At the ML-r2SCAN+rVV10 level, BeSb$_{2}$Te$_{4}$ (C2/m) shows a shear modulus of 12.5 GPa.
At the ML-r2SCAN+rVV10 level, Sc3Cu4Ge4 (Immm) shows a shear modulus of 81 GPa.
At the ML-DFT-r2SCAN level, NiPt$_{2}$Ge$_{6}$ (P4bm) shows a shear modulus of 36.6 GPa.
At the ML-DFT-r2SCAN level, CoGeS (Pbca) shows a shear modulus of 108 GPa.